Machine-learning estimates for real and hypothetical materials (not first-principles results)

When PbF2(111) covered by SiGe(110) is calculated with ML-r2SCAN+rVV10 (remark: this method failed a lab check), the work of separation is 1.00 J/m². When Fm-3m Cu(111) on P-3m1 Ge2Sb2Te5(0001) is calculated with ML-r2SCAN+rVV10 (remark: this method failed a lab check), the work of separation is 1.09 J/m². We ran ML-r2SCAN+rVV10 on Ni3Sn4(20-1) covered by YAlO3(100), coincidence cell 3 (remark: this method failed a lab check) and found that its work of separation is 1.11 J/m². When TiO2(110) (P4_2/mnm) covered by SrO(100) is calculated with ML-r2SCAN+rVV10 (remark: this method failed a lab check), the work of separation is 0.58 J/m². We ran ML-r2SCAN+rVV10 on LiPt(10-11) (P-6m2) covered by Mo(110) (remark: this method failed a lab check) and found that its work of separation is 3.72 J/m². We ran ML-r2SCAN+rVV10 on MgAs4(100) covered by Te(10-10), coincidence cell 2 (remark: this method failed a lab check) and found that its work of separation is 0.44 J/m². When ZnF2(101) covered by RhF3(01-12) is calculated with ML-r2SCAN+rVV10 (remark: this method failed a lab check), the work of separation is 1.81 J/m². We ran ML-r2SCAN+rVV10 on Pt2Te3(0001) covered by Pb2ZrTiO6(100) [perovskite (110)] (remark: this method failed a lab check) and found that its work of separation is 0.45 J/m². When BeO(10-10) covered by Zr3AlN(010) is calculated with ML-r2SCAN+rVV10 (remark: this method failed a lab check), the work of separation is 1.39 J/m². When Pm-3n Nb3Ge(100) on Pnma GeSe(001) is calculated with ML-r2SCAN+rVV10 (remark: this method failed a lab check), the work of separation is 2.54 J/m². When GeS(001) covered by CuAlTe2(110) is calculated with ML-r2SCAN+rVV10 (remark: this method failed a lab check), the work of separation is 0.35 J/m². When hexagonal CdSe(10-10) covered by MgMoO4(110) is calculated with ML-r2SCAN+rVV10 (remark: this method failed a lab check), the work of separation is 0.33 J/m².